1. orthorhombic SnPd2Sr6 (space group Immm, no. 71): ML-r2SCAN rms Fermi velocity 2.89 ×10⁵ m/s
2. monoclinic Ba5Y7Sc7Si7Pd4S9 (space group C2/c, no. 15): ML-r2SCAN rms Fermi velocity 2.43 ×10⁵ m/s
3. Ba5GeI4 (space group I4/m): ML-r²SCAN+rVV10 rms Fermi velocity 5.34 ×10⁵ m/s
4. orthorhombic Sn3Pd5 (space group Pmma, no. 51): ML-r2SCAN rms Fermi velocity 5.46 ×10⁵ m/s
5. orthorhombic Rh5Zr2B4 (space group Fmmm, no. 69): ML-r2SCAN rms Fermi velocity 3.76 ×10⁵ m/s
6. hexagonal Sn2RhHf6 (space group P-62m, no. 189): ML-r2SCAN rms Fermi velocity 4.39 ×10⁵ m/s
7. orthorhombic AuCa2La3 (space group Immm, no. 71): ML-r2SCAN rms Fermi velocity 2.94 ×10⁵ m/s
8. monoclinic BiPtGa (space group P2_1/c, no. 14): ML-r2SCAN rms Fermi velocity 6.51 ×10⁵ m/s
9. trigonal MoBSe (space group P-3m1, no. 164): ML-r2SCAN rms Fermi velocity 4.01 ×10⁵ m/s
10. orthorhombic AuNi2Si3 (space group C222_1, no. 20): ML-r2SCAN rms Fermi velocity 6.66 ×10⁵ m/s
11. monoclinic Sn3PdLa3 (space group C2/m, no. 12): ML-r2SCAN rms Fermi velocity 2.53 ×10⁵ m/s
12. tetragonal CaCu (space group P4/mmm, no. 123): ML-r2SCAN rms Fermi velocity 7.14 ×10⁵ m/s